Estimated by a model fitted to DFT

Crystal; Theory; Remark; Ideal work of separation (W_sep) [J m⁻²]
Fm-3m Ir2P(111) on P-6m2 MoP(10-10); ML-r²SCAN+rVV10; -; 3.28
cubic ScPdSb(110)/chalcopyrite MgGeP2(110) stack; ML-r²SCAN+rVV10; -; 1.6
hexagonal Y5Ge3(10-10)/TiSi2(010) (Fddd) stack; ML-r²SCAN+rVV10; -; 2.39
cubic Mo3Ga(110)/c-BN(110) stack; ML-r²SCAN+rVV10; this method failed a lab check: work of separation; 2.53
tetragonal AlGaAs2(112) [zincblende (110)]/orthorhombic P2O5(100) stack; ML-r²SCAN+rVV10; -; 0.24
cubic SrHg(100)/body-centered tetragonal In(110) stack; ML-r²SCAN+rVV10; -; 1.4
bcc Nb(110)/hexagonal Be(0001) stack; ML-r²SCAN+rVV10; -; 4.03
tetragonal TiAl3(001)/cubic TbHg(111) stack; ML-r²SCAN+rVV10; -; 2.62